Predictions of a model fitted to DFT for real and hypothetical materials (not calculations).

ML-r²SCAN gives hexagonal Mo10Ga2C9 (space group P-6m2) a shear modulus of 175 GPa.

ML-r²SCAN predicts that cubic Hf5SnAuN5 (space group P-43m) has a shear modulus of 72 GPa.

ML-r²SCAN predicts that monoclinic LaCrWO6 (space group P21) has a shear modulus of 66 GPa.

ML-r²SCAN predicts that Pd2HfIn (space group P3) has a shear modulus of 43.1 GPa.